# Learned estimates of DFT results

According to ML-r2SCAN+rVV10, Cmcm ZrSi(001) on Cmc21 MoP2(010) has a shortest nearest-neighbor distance across the interface of 2.30 Å. At the ML-r2SCAN+rVV10 level, the cubic CaTe(100)/hexagonal Sr(0001) interface shows a shortest nearest-neighbor distance across the interface of 3.35 Å. At the ML-r2SCAN+rVV10 level, the cubic PtP2(100)/tetragonal BaAu2O4(101) interface shows a shortest nearest-neighbor distance across the interface of 1.55 Å. According to ML-r2SCAN+rVV10, the cubic Sc3InN(110)/trirutile Bi2MgO6(100) interface has a shortest nearest-neighbor distance across the interface of 1.89 Å. At the ML-r2SCAN+rVV10 level, the cubic GeTe(100)/tetragonal Ba3TiS5(001) interface shows a shortest nearest-neighbor distance across the interface of 2.33 Å. According to ML-r2SCAN+rVV10, the trigonal CaMg2Bi2(0001)/tetragonal Cu2HgSiTe4(103) interface has a shortest nearest-neighbor distance across the interface of 2.58 Å. At the ML-r2SCAN+rVV10 level, the α-AlAsO4(01-12)/half-Heusler DyNiSb(110) interface, coincidence cell 2 shows a shortest nearest-neighbor distance across the interface of 2.05 Å. According to ML-r2SCAN+rVV10, the orthorhombic BiVO4(010)/L12 Ni3Si(100) interface has a shortest nearest-neighbor distance across the interface of 1.89 Å.